These calculated values have been blurred a little, so none is exact

According to approximate HSE06, the Zr_Hf–F_O pair in o-hafnium(IV) oxide [Pca21] has a binding energy (positive if they attract) (F_O(0) + Zr_Hf(0) → F_O–Zr_Hf(0)) of 0.5 eV.